Machine-learning estimates, not calculations

TiTc(111) [Pm-3m]/Na3As(10-10) [P63/mmc]; estimated r2SCAN+rVV10 (remark: this method failed a lab check: work of separation); work of separation W_sep 1.2 J m⁻²
ThN(100) [Fm-3m]/HoHg(111) [Pm-3m]; estimated r2SCAN+rVV10; work of separation W_sep 1.97 J m⁻²
Ta3N5(001) [Cmcm]/BiTaO4(010) [Pnna]; estimated r2SCAN+rVV10; work of separation W_sep 1.5 J m⁻²
CrB(010) [Cmcm]/YB2(11-20) [P6/mmm]; estimated r2SCAN+rVV10; work of separation W_sep 3.94 J m⁻²
Tm(10-11) [P63/mmc]/MnTe(0001) [P63/mmc]; estimated r2SCAN+rVV10 (remark: this method failed a lab check: work of separation); work of separation W_sep 1.92 J m⁻²
orthorhombic perovskite-type CaZrO3(001)–Os(0001) interface; estimated r2SCAN+rVV10 (remark: this method failed a lab check: a work of adhesion's change between two substrates); work of separation W_sep 1.66 J m⁻²
Pt-terminated delafossite-type PtCoO2(0001)–Ga(010) interface; estimated r2SCAN+rVV10 (remark: this method has passed no lab check, and failed one on pairs that react); work of separation W_sep 4.54 J m⁻²
PrAlO3(11-20) [R-3c]/InGaSb2(100) [P-4m2] [zincblende (110)]; estimated r2SCAN+rVV10; work of separation W_sep 0.82 J m⁻²
BiCuS2(100) [Pnma]/GaGeTe(0001) [R-3m]; estimated r2SCAN+rVV10; work of separation W_sep 0.32 J m⁻²
SmRh(100) [Pm-3m]/V(100) [Im-3m]; estimated r2SCAN+rVV10; work of separation W_sep 5.06 J m⁻²
YB12(100) [Fm-3m]/ZrO2(100) [P42/nmc]; estimated r2SCAN+rVV10 (remark: this method failed a lab check: work of separation); work of separation W_sep 2.15 J m⁻²
WSi2(001) [I4/mmm]/Ti3SiC2(0001) [P63/mmc]; estimated r2SCAN+rVV10; work of separation W_sep 4.72 J m⁻²